## Rb3CuH5 (space group P4/mbm)
ML-DFT (r2SCAN) results
bulk modulus K: 15.4 GPa

## GaAs–In0.25Al0.75P heterointerface (substrate: In0.0625Ga0.9375As(001))
ML-HSE06 + SOC results
remark: this method failed a lab check
valence band offset Ev(GaAs) − Ev(In0.25Al0.75P): 0.81 eV

## Re(0001) on KTaO3(110) (cubic perovskite structure)
ML-r²SCAN+rVV10 with HSE06 band edges results
barrier height ΦBn: -0.20 eV

## LiRhO2 (10-14)/ZnGeN2 (010) heterojunction
ML-r²SCAN+rVV10 with HSE06 band edges results
valence band offset Ev(LiRhO2) − Ev(ZnGeN2): 0.30 eV

## SrRuGa2 (space group Pnma, No. 62), Ga–Ru antisite pair, charge: 0
ML-DFT (r2SCAN) results
formation energy of a pair of neighbouring anti-site defects: 1.40 eV

## Cs2NiO5 (space group P2_1/c, No. 14)
ML-r²SCAN+U results
formation enthalpy: -0.99 eV atom⁻¹

## MnIrCo2 (space group Cmcm, No. 63)
ML-DFT (r2SCAN) results
bulk modulus K: 188 GPa

## RbReO4 (space group P-1, No. 2)
ML-G0W0 with spin-orbit coupling results
predicted band gap: 7.38 eV

## Ca4Ti4ZnCu2PdN6 (space group P4/mmm, No. 123)
ML-DFT (r2SCAN) results
formation enthalpy: -1.20 eV atom⁻¹

## VIr3/AlSb (001) metal-semiconductor junction
ML-r²SCAN with HSE06 band edges results
remark: this method failed a lab check
barrier height ΦBn: 1.10 eV

## F-43m GaP(110) on Pbca ZnSb(001)
ML-r²SCAN+rVV10 with HSE06 band edges results
valence band offset Ev(GaP) − Ev(ZnSb): -0.75 eV

## Ge (space group I4_1/amd, No. 141), isolated Nb solute atom
ML-DFT (r2SCAN) results
solution enthalpy referenced to the pure solute element: 1.06 eV

## Sc2CoO5 (space group C2/c, No. 15), hydrogen interstitial defect (H_i)
an ML model of the study of a defect (r²SCAN, against HSE06's band edges) results
remark: further charges may be stable
formation energy of the defect with the Fermi level at mid-gap, under growth conditions that favour it: 0.05 eV

## NaBeP (space group P4/nmm, No. 129), temperature: 300 K
ML-DFT (r2SCAN) results
monoisotopic lattice thermal conductivity: 7.8 W/(m K)

## Sn (100) on LaInO3 (001) (orthorhombic perovskite structure)
ML-r²SCAN+rVV10 with HSE06 band edges results
barrier height ΦBn: 1.35 eV

## amorphous Ge–Sb–Te–S (17 at.% Ge, 24 at.% Sb, 18 at.% Te and 41 at.% S)
ML-r²SCAN+D3 results
remark: a learned potential made the glass
energy of formation: -0.14 eV atom⁻¹

## Li4P2S6 (space group P-3m1, No. 164), nitrogen-for-sulfur substitution (N_S)
ML-r²SCAN with HSE06 band edges results
remark: further charges may be stable
acceptor ionization energy (0/-1): 0.66 eV

## Al0.25Ga0.75Sb–Hg0.5Cd0.5S heterointerface (substrate: ZnSe0.5Te0.5(001))
ML-HSE06 + SOC results
remark: this method failed a lab check
conduction band offset Ec(Hg0.5Cd0.5S) − Ec(Al0.25Ga0.75Sb): -1.26 eV

## As2O5 (100)/MgTa2O6 (100) heterojunction
ML-r²SCAN+rVV10 with HSE06 band edges results
valence band offset Ev(As2O5) − Ev(MgTa2O6): -0.80 eV

## NaGaGe (space group P6_3/mmc, No. 194), Ge_i migration, path: the easiest
ML-r²SCAN on a learned potential's paths results
E_mig: 0.42 eV

## amorphous Bi–Sb–S (22 at.% Bi, 8 at.% Sb and 70 at.% S)
ML-r²SCAN with HSE06's shift results
remark: a learned potential made the glass; this method failed a lab check
predicted band gap energy by the Tauc method: 1.77 eV

## ordered LiGa0.5Al0.5Se1.5S0.5 (space group P1, No. 1), neutral lithium vacancy (V_Li), in the lithium-rich limit
ML-DFT (r2SCAN) results
formation enthalpy: 3.59 eV

## Y2Ni2Mg (space group Cmme, No. 67)
ML-PBEsol + SOC results
electron-phonon resistivity at 300 K: 33.4 μΩ cm

## SiS2 (space group P2_1/c, No. 14), arsenic-for-sulfur substitution (As_S)
ML-hybrid DFT (HSE06) results
remark: further charges may be stable
acceptor ionization energy (0/-1): 2.31 eV